Estimates, from a fitted model

For each compound: ML-estimated formation enthalpy [eV per atom]; ML-estimated Debye temperature θ_D [K]; ML-estimated volume per atom V₀ [Å^3]; ML-estimated point of fusion [K]; ML-estimated Vickers hardness [HV]
TbCu6.21Ga5.79 = -0.29, 360, 14.61, 1100, 619
Ga1 Ni6 Ti1 = -0.39, 460, 11.58, 1500, 394
La1.9Sb0.1Co2.946 = -0.18, 180, 19.63, 1200, 356
KH5N2 = -0.28, 350, 10.70, 460, 168
K4 Mg1 Te3 = -1.19, 160, 39.1, 1100, 66
Bi2 F7 I4 Nb1 = -1.84, 140, 25.3, 640, 154
Co3 F5 O2 = -1.81, 370, 11.22, 1100, 503
cubic Ge1 Mg3 Ni2 (space group Fd-3m) = -0.34, 400, 15.95, 1100, 653